Values estimated by a neural network for materials that may not exist (not calculations):

When tetragonal Ti3Ni4Sb4 in I-42m is calculated with ML-DFT-HSE06, the predicted band-gap energy is 0.89 eV. We ran ML-GW (G0W0 from r²SCAN) on Cs6NaLi2In3P6 in Ibam and found that its predicted band-gap energy is 2.26 eV. We ran ML-DFT-HSE06 on orthorhombic La7GdTa8O8N16 in Fmm2 and found that its predicted band-gap energy is 1.91 eV. When rhombohedral ZnGaAsTe in R3m is calculated with an ML model of an optimally tuned hybrid with spin-orbit coupling, the predicted band-gap energy is 1.15 eV. When LiCd2InTe4 in I-42m is calculated with ML-DD-r²SCANH with spin-orbit coupling, the predicted band-gap energy is 2.05 eV. We ran ML-DFT-HSE06 on C6H4O2NBr in P-1 and found that its predicted band-gap energy is 3.19 eV. When tetragonal MgMo2O6 in P42/mnm is calculated with ML-DFT-HSE06, the predicted band-gap energy is 1.66 eV. When Na3Gd3Mg4Ge12O34 in P2/c is calculated with ML-DFT-HSE06, the predicted band-gap energy is 4.88 eV. We ran ML-DFT-HSE06 on orthorhombic MgP3O7 in Pnma and found that its predicted band-gap energy is 5.54 eV. When tetragonal CuZn2(PO4)2 in I4cm is calculated with ML-DFT-HSE06, the predicted band-gap energy is 4.20 eV. We ran ML-G0W0 with spin-orbit coupling on hexagonal Mg15Ni16RuO48 in P63cm and found that its predicted band-gap energy is 1.41 eV. When trigonal TlCdMoF6 in P-31c is calculated with ML-DFT-HSE06, the predicted band-gap energy is 3.30 eV. We ran ML-DFT-HSE06 on monoclinic La4Al2O9 in P21/c and found that its predicted band-gap energy is 5.76 eV. When orthorhombic MnWO3Cl2 in Cmcm is calculated with ML-DFT-HSE06, the predicted band-gap energy is 3.33 eV. When rhombohedral Li3(O2)F in R-3c is calculated with ML-DFT-HSE06, the predicted band-gap energy is 5.14 eV. When trigonal Zr2TiPo6 in P-3 is calculated with ML-GW (G0W0 from HSE06), the predicted band-gap energy is 0.38 eV.